Task: estimate the ML model of a dielectric-dependent hybrid+SOC result for LaScO3/Sr0.5Pb0.5HfO3 on SrTiO3(001) (remark: this method failed a lab check).
Answer: hole barrier from the first layer into the second -0.7 eV

Q: What does an ML model of a dielectric-dependent hybrid+SOC give for a SrTiO3/NaNbO3 heterostructure on a (001) Sr0.5Ca0.5HfO3 substrate (remark: this method failed a lab check)?
A: The hole barrier from the first layer into the second is 0.2 eV.

Task: estimate the ML model of a dielectric-dependent hybrid+SOC result for a KNbO3/PbSnO3 heterostructure on a (001) NaNbO3 substrate (remark: this method failed a lab check).
Answer: hole barrier from the first layer into the second -0.6 eV

Q: What does an ML model of a dielectric-dependent hybrid+SOC give for Ba0.5Sr0.5Sn0.5Ti0.5O3/LaAlO3 on SrTiO3(001) (remark: this method failed a lab check)?
A: The hole barrier from the first layer into the second is -0.3 eV.

Task: estimate the ML model of a dielectric-dependent hybrid+SOC result for a BaxPb1−xHfO3 (x = 0.5)/BaxSr1−xHfO3 (x = 0.5) heterostructure on a (001) PbHf0.75Sn0.25O3 substrate (remark: this method failed a lab check).
Answer: hole barrier from the first layer into the second 0.9 eV

Q: What does an ML model of a dielectric-dependent hybrid+SOC give for NaTaO3/Ba0.5Pb0.5Sn0.5Ti0.5O3 on Sr0.5Pb0.5HfO3(001) (remark: this method failed a lab check)?
A: The hole barrier from the first layer into the second is -0.3 eV.

Task: estimate the ML model of a dielectric-dependent hybrid+SOC result for a β-AlGaO3/β-(AlxGa1−x)2O3 (x = 0.75) heterostructure on a (010) β-Al0.75Ga1.25O3 substrate (remark: this method failed a lab check).
Answer: hole barrier from the first layer into the second 0.1 eV

Q: What does an ML model of a dielectric-dependent hybrid+SOC give for β-Ga2O3/β-Al0.25Ga1.75O3 on β-Al1.5In0.5O3(001) (remark: this method failed a lab check)?
A: The hole barrier from the first layer into the second is 0.0 eV.

Q: What does an ML model of a dielectric-dependent hybrid+SOC give for NaTa0.5Sb0.5O3/Ba0.5Pb0.5TiO3 on Ba0.5Pb0.5TiO3(001) (remark: this method failed a lab check)?
A: The hole barrier from the first layer into the second is -1.4 eV.

Task: estimate the ML model of a dielectric-dependent hybrid+SOC result for a KxNa1−xTaO3 (x = 0.5)/PbZrxGe1−xO3 (x = 0.25) heterostructure on a (001) Sr0.5Pb0.5Hf0.5Ti0.5O3 substrate (remark: this method failed a lab check).
Answer: hole barrier from the first layer into the second -0.8 eV

Q: What does an ML model of a dielectric-dependent hybrid+SOC give for a β-(AlxGa1−x)2O3 (x = 0.75)/β-(AlxGa1−x)2O3 (x = 0.625) heterostructure on a (−201) β-Al1.5In0.25Ga0.25O3 substrate (remark: this method failed a lab check)?
A: The hole barrier from the first layer into the second is -0.1 eV.

Q: What does an ML model of a dielectric-dependent hybrid+SOC give for a PbZrxTi1−xO3 (x = 0.25)/AgTaxNb1−xO3 (x = 0.25) heterostructure on a (001) SrTiO3 substrate (remark: this method failed a lab check)?
A: The hole barrier from the first layer into the second is 0.3 eV.

Task: estimate the ML model of a dielectric-dependent hybrid+SOC result for La0.5Bi0.5Al0.75Sc0.25O3/CaSn0.5Ge0.5O3 on GdScO3(001) (remark: this method failed a lab check).
Answer: hole barrier from the first layer into the second 0.8 eV

Task: estimate the ML model of a dielectric-dependent hybrid+SOC result for a β-AlxIn1−xGaO3 (x = 0.75)/β-AlGaO3 heterostructure on a (010) β-Al1.25Ga0.75O3 substrate (remark: this method failed a lab check).
Answer: hole barrier from the first layer into the second 0.1 eV

Q: What does an ML model of a dielectric-dependent hybrid+SOC give for AgTaO3/La0.5Y0.5Al0.75Lu0.25O3 on PbTiO3(001) (remark: this method failed a lab check)?
A: The hole barrier from the first layer into the second is 0.5 eV.

Q: What does an ML model of a dielectric-dependent hybrid+SOC give for β-Al1.25Ga0.75O3/β-Al1.5Ga0.5O3 on β-Ga2O3(010) (remark: this method failed a lab check)?
A: The hole barrier from the first layer into the second is 0.1 eV.

Q: What does an ML model of a dielectric-dependent hybrid+SOC give for β-Al0.5Ga1.5O3/β-Al0.25In0.25Ga1.5O3 on β-Al1.25Ga0.75O3(−201) (remark: this method failed a lab check)?
A: The hole barrier from the first layer into the second is -0.2 eV.

Q: What does an ML model of a dielectric-dependent hybrid+SOC give for a BaSnO3/BaxPb1−xSnO3 (x = 0.5) heterostructure on a (001) BaHf0.75Ti0.25O3 substrate (remark: this method failed a lab check)?
A: The hole barrier from the first layer into the second is -0.4 eV.

Task: estimate the ML model of a dielectric-dependent hybrid+SOC result for a KTaxSb1−xO3 (x = 0.5)/CaZrxTi1−xO3 (x = 0.75) heterostructure on a (001) SrTiO3 substrate (remark: this method failed a lab check).
Answer: hole barrier from the first layer into the second -0.4 eV

Task: estimate the ML model of a dielectric-dependent hybrid+SOC result for a KTaxNb1−xO3 (x = 0.5)/PbSnO3 heterostructure on a (001) BiSc0.25In0.75O3 substrate (remark: this method failed a lab check).
Answer: hole barrier from the first layer into the second -0.3 eV

Q: What does an ML model of a dielectric-dependent hybrid+SOC give for a Sr0.5Pb0.5Ti0.75Ge0.25O3/LaAlxLu1−xO3 (x = 0.75) heterostructure on a (001) KTaO3 substrate (remark: this method failed a lab check)?
A: The hole barrier from the first layer into the second is 0.6 eV.

Q: What does an ML model of a dielectric-dependent hybrid+SOC give for a β-(AlxGa1−x)2O3 (x = 0.375)/β-AlInxGa1−xO3 (x = 0.5) heterostructure on a (001) β-Al0.75In0.5Ga0.75O3 substrate (remark: this method failed a lab check)?
A: The hole barrier from the first layer into the second is 0.0 eV.

Task: estimate the ML model of a dielectric-dependent hybrid+SOC result for β-Al0.75In0.5Ga0.75O3/β-Al0.75Ga1.25O3 on β-Al0.75In0.25GaO3(−201) (remark: this method failed a lab check).
Answer: hole barrier from the first layer into the second 0.4 eV

Q: What does an ML model of a dielectric-dependent hybrid+SOC give for a β-(AlxGa1−x)2O3 (x = 0.125)/β-(InxGa1−x)2O3 (x = 0.25) heterostructure on a (−201) β-Al0.75Ga1.25O3 substrate (remark: this method failed a lab check)?
A: The hole barrier from the first layer into the second is -0.4 eV.

Q: What does an ML model of a dielectric-dependent hybrid+SOC give for a KTaO3/Ba0.5Pb0.5Hf0.25Ge0.75O3 heterostructure on a (001) SrTiO3 substrate (remark: this method failed a lab check)?
A: The hole barrier from the first layer into the second is -0.8 eV.

Task: estimate the ML model of a dielectric-dependent hybrid+SOC result for a β-Al1.25In0.25Ga0.5O3/β-Al1.25In0.5Ga0.25O3 heterostructure on a (010) β-In0.25Ga1.75O3 substrate (remark: this method failed a lab check).
Answer: hole barrier from the first layer into the second 0.0 eV

Task: estimate the ML model of a dielectric-dependent hybrid+SOC result for a β-Al0.25In0.5Ga1.25O3/β-(InxGa1−x)2O3 (x = 0.125) heterostructure on a (010) β-Al0.75In0.5Ga0.75O3 substrate (remark: this method failed a lab check).
Answer: hole barrier from the first layer into the second 0.1 eV

Task: estimate the ML model of a dielectric-dependent hybrid+SOC result for a Sr0.5Pb0.5Zr0.25Sn0.75O3/KSbO3 heterostructure on a (001) NdScO3 substrate (remark: this method failed a lab check).
Answer: hole barrier from the first layer into the second 0.9 eV

Q: What does an ML model of a dielectric-dependent hybrid+SOC give for a Sr0.5Ca0.5Hf0.25Sn0.75O3/LaScO3 heterostructure on a (001) BiScO3 substrate (remark: this method failed a lab check)?
A: The hole barrier from the first layer into the second is -0.7 eV.

Q: What does an ML model of a dielectric-dependent hybrid+SOC give for Ba0.5Ca0.5SnO3/KNb0.5Sb0.5O3 on PbHfO3(001) (remark: this method failed a lab check)?
A: The hole barrier from the first layer into the second is -0.4 eV.

Task: estimate the ML model of a dielectric-dependent hybrid+SOC result for a β-Al0.25In0.25Ga1.5O3/β-(AlxGa1−x)2O3 (x = 0.375) heterostructure on a (−201) β-Al0.75Ga1.25O3 substrate (remark: this method failed a lab check).
Answer: hole barrier from the first layer into the second 0.3 eV

Task: estimate the ML model of a dielectric-dependent hybrid+SOC result for a PbGeO3/KTaxSb1−xO3 (x = 0.5) heterostructure on a (001) CaTiO3 substrate (remark: this method failed a lab check).
Answer: hole barrier from the first layer into the second 1.5 eV